Learned estimates of DFT results (not calculations).

Crystal	Symmetry	Functional	Modulus of rigidity (G) [GPa]
Co$_2$N$_2$Na	No. 164	ML-r²SCAN+D4	46.8
Ru3Ta7O20	Cmmm	ML-DFT (r2SCAN)	99
Ge$_5$S$_4$Se	No. 2	ML-DFT (r2SCAN)	17.8
GeSeS	I212121	ML-r²SCAN+rVV10	16.4
C3F4	Pbcn	ML-DFT (r2SCAN)	4.80
AuBr$_{12}$CsMn$_5$Te	No. 164	ML-r²SCAN+rVV10	8.9
Pt$_6$Sc$_5$Si$_4$Ti$_5$	No. 164	ML-DFT (r2SCAN)	68
GeLa$_8$Se$_7$	No. 225	ML-r²SCAN+rVV10	38.6